NiCe3 has an ML-estimated modulus of rigidity of approximately 13.3 GPa.